rhombohedral SnAgDyTe4 (space group R-3, #148)
functional: ML-DFT-HSE06
remark: 4f levels left out
estimated band gap E_g: 0.80 eV